ML estimates for known or invented materials (not simulated directly)

* tetragonal CuGaTe2 (110) (I-42d, No. 122), from the bulk band edges: ML-r²SCAN+rVV10 ionisation energy 4.76 eV
* rhombohedral Be4C5Ti3 (R-3m, No. 166): ML-HSE06 estimated Eg 0.00 eV
* monoclinic CsF12Tl2V3 (C2/m, No. 12): ML-r²SCAN+U and HSE06 εs 12.8
* cubic AuIr5O8 (F-43m, No. 216): ML-r2SCAN heat of formation -0.53 eV per atom
* Sn/SiGe (Ge content 90.625%) heterostructure, coherently strained to (001)-oriented Si: ML-HSE06 with spin–orbit coupling (remark: this method failed a lab check) band offset VBM(Sn) − VBM(Si0.09375Ge0.90625) 0.21 eV
* film of CoSi on β-Ga2O3(001): ML-r²SCAN with HSE06 band edges (remark: this method failed a lab check) electron Schottky barrier 0.49 eV
* monoclinic CaO4Sc2 (C2/m, No. 12), pair of Sc_Ca and Ca_Sc antisite defects, charge: 0: ML-r2SCAN antisite pair formation energy (nearby sites) 1.07 eV
* glassy SiSrOx (Si:Sr = 82:18): ML-r²SCAN with HSE06's shift (remark: a learned potential made the glass; this method failed a lab check) estimated Tauc band gap 6.65 eV
* hexagonal AgGa5Y3 (P-62m, No. 189): ML-r2SCAN heat of formation -0.67 eV per atom
* hexagonal CdTe (P6_422, No. 181): ML-HSE06 electronic part of the relative permittivity (εel) 9.4
* amorphous Ag69Ta28K3 oxide: ML-r²SCAN+rVV10 (remark: a learned potential made the glass) formation energy E_f -1.68 eV per atom
* amorphous Hf79Zr13Al8 oxynitride with 42% N: ML-r2SCAN (remark: a learned potential made the glass) zero-frequency dielectric constant 23.9
* Nb2C(100) [Pnma]/InGaSb2(100) [P-4m2] [zincblende (110)] Schottky contact: ML-r²SCAN+rVV10 with HSE06 band edges (remark: this method failed a lab check) electron Schottky barrier 0.05 eV
* monoclinic O6SSr3 (C2/m, No. 12), substitutional Nd on the Sr site (Nd(Sr)): ML-r²SCAN with HSE06 band edges (remark: further charges may be stable; 4f levels left out) (+/0) defect level above the top of the valence band 4.28 eV
* monoclinic Gd3In4Te12Y (Cc, No. 9): ML-r2SCAN heat of formation -1.02 eV per atom
* cubic Li2MgSi (P-43m, No. 215), Li on the Mg site (Li(Mg)), in the growth that favours it most: ML-r²SCAN with HSE06 band edges (remark: further charges may be stable) formation energy ΔEf with the Fermi level at the center of the bandgap -0.27 eV